Properties predicted by machine learning for known or invented materials

When the Sb(0001)/rock salt-type VC(001) interface is calculated with ML-r²SCAN+rVV10 (remark: this method failed a lab check), the work of separation is 0.61 J m-2.
When the Cd(0001)/antifluorite-type Na2O(111) interface is calculated with ML-r²SCAN+rVV10 (remark: this method failed a lab check), the work of separation is 0.52 J m-2.
When the Re(0001)/orthorhombic perovskite-type CaZrO3(001) interface is calculated with ML-r²SCAN+rVV10 (remark: this method failed a lab check), the work of separation is 1.69 J m-2.
When the Tl(0001)/monoclinic tungsten trioxide-type WO3(001) interface is calculated with ML-r²SCAN+rVV10 (remark: this method failed a lab check), the work of separation is 0.70 J m-2.